Cs2BeCrS4 [Fddd] / ML-r2SCAN+rVV10 shifted to the HSE06 gap / predicted energy difference ΔE (absorption onset minus band gap): 0.127 eV
Pr2SnSbO6 [P1, No. 1] / ML-r2SCAN+U shifted to the HSE06 gap (remark: 4f levels left out) / predicted energy difference ΔE (absorption onset minus band gap): 0.249 eV
Y3Li3ZrSe8 [R-3m, No. 166] / ML-r2SCAN+rVV10 shifted to the HSE06 gap / predicted energy difference ΔE (absorption onset minus band gap): 0.353 eV
Sb14H14CdCl2N2O4 [P-1, No. 2] / ML-r2SCAN+rVV10 shifted to the HSE06 gap / predicted energy difference ΔE (absorption onset minus band gap): 0.158 eV
Ge16H14F2O3S [P2_1/c, No. 14] / ML-r2SCAN+rVV10 shifted to the HSE06 gap / predicted energy difference ΔE (absorption onset minus band gap): 0.142 eV
Rb3BiBr6 [Cc, No. 9] / ML-r2SCAN shifted to the HSE06 gap+SOC / predicted energy difference ΔE (absorption onset minus band gap): 0.029 eV
NaPuO4 [P2_1/c, No. 14] / ML-r2SCAN shifted to the HSE06 gap / predicted energy difference ΔE (absorption onset minus band gap): 0.135 eV
SiH4 [P212121] / ML-r2SCAN+rVV10 shifted to the HSE06 gap / predicted energy difference ΔE (absorption onset minus band gap): 0.245 eV
Ba3Al2Bi4 [C2/c] / ML-r2SCAN shifted to the HSE06 gap+SOC / predicted energy difference ΔE (absorption onset minus band gap): 0.185 eV
Ra5Gd8Mn4O21 [I4/m] / ML-r2SCAN+U shifted to the HSE06 gap / predicted energy difference ΔE (absorption onset minus band gap): 0.542 eV
SrCu3Hf4O12 [Im-3, No. 204] / ML-r2SCAN shifted to the HSE06 gap / predicted energy difference ΔE (absorption onset minus band gap): 0.137 eV
RaCaO2 [Pnma] / ML-r2SCAN+rVV10 shifted to the HSE06 gap / predicted energy difference ΔE (absorption onset minus band gap): 0.388 eV
C13H12FNO4 [P-1, No. 2] / ML-r2SCAN+rVV10 shifted to the HSE06 gap / predicted energy difference ΔE (absorption onset minus band gap): 0.043 eV
SbV3O9 [P21/c] / ML-r2SCAN+U shifted to the HSE06 gap / predicted energy difference ΔE (absorption onset minus band gap): 0.080 eV
TlAgZrS3 [Cmcm, No. 63] / ML-r2SCAN shifted to the HSE06 gap / predicted energy difference ΔE (absorption onset minus band gap): 0.130 eV
TlPt2S3 [R-3m, No. 166] / ML-r2SCAN shifted to the HSE06 gap / predicted energy difference ΔE (absorption onset minus band gap): 0.131 eV